Estimates for ideal, clean interfaces

Q: What does ML-estimated r2SCAN+rVV10 give for TmIn3(110) [Pm-3m]/RbHoSe2(10-14) [R-3m] (remark: this method failed a lab check: work of separation)?
A: The work of interfacial separation is 0.9 J/m^2.

Q: What does ML-estimated r2SCAN+rVV10 give for Hf5Si3(10-10) [P63/mcm]/RbPrSe2(10-14) [R-3m] (remark: this method failed a lab check: work of separation)?
A: The work of interfacial separation is 1.4 J/m^2.

Task: estimate the ML-estimated r2SCAN+rVV10 result for P63/mmc VP(10-10) on P-3m1 SiTe2(0001).
Answer: work of interfacial separation 0.9 J/m^2

Q: What does ML-estimated r2SCAN+rVV10 give for P21/m Bi2In4S9(100) on I4/mmm Dy2O2Te(103)?
A: The work of interfacial separation is 0.6 J/m^2.